Formula; Symmetry; Case; Functional; WF [eV]
W4Ta5Si2 (112) surface; P4/mbm; -; ML-r2SCAN; 4.08
In3Ir2La3 (110) surface; C2/m; -; ML-r2SCAN; 3.05
CrZrAs2 (20-21) surface; P-3m1; -; ML-r2SCAN; 4.22
Zn2ScSi (112) surface; Cmcm; -; ML-r2SCAN; 4.23
Sc2IrSn3; P63/mmc; (21-30) surface; ML-r2SCAN; 4.00
NbHf2Si2 (100) surface; P4/mbm; -; ML-r2SCAN; 3.95
Er2SbO2 (107) surface; I4/mmm; -; ML-r2SCAN; 3.74
Heusler GaPd2Sc (331) surface; -; -; ML-LDA; 4.22
Y5CSb3 (0001) surface; P63/mcm; -; ML-PBEsol; 2.68
Rh4Y3La (10-14) surface; R-3m; -; ML-r2SCAN; 3.00
Mg3Ni (100) surface; Pm-3m; -; ML-r2SCAN; 3.55
Ir2Ni5K (010) surface; Immm; -; ML-r2SCAN+rVV10; 2.62
GaIr2Tb2 (10-1) surface; C2/c; -; ML-r2SCAN; 3.47
Ni6ScGe6 (10-12) surface; P6/mmm; -; ML-r2SCAN; 4.41
Sn2PTe; Cmcm; (101) surface; ML-r2SCAN+rVV10; 4.51
Y11Ge4Cd9 (100) surface; Cmmm; -; ML-r2SCAN; 3.58
Al9IrBa (10-10) surface; P63/mmc; -; ML-r2SCAN; 3.18
Sn3AuSb2 (013) surface; Immm; -; ML-r2SCAN+rVV10; 4.36
GaZrLaGe (010) surface; Cmcm; -; ML-r2SCAN; 2.34
Sc2Al3O7 (101) surface; I4/mmm; -; ML-r2SCAN; 3.21
PdBa6As2 (100) surface; Pmma; -; ML-LDA; 2.41
InAg6Mg (010) surface; Amm2; -; ML-PBEsol; 4.35
GaCo2Ho (011) surface; Pmma; -; ML-r2SCAN; 3.58
RhCuInTl (110) surface; Fm-3m; -; ML-r2SCAN; 4.31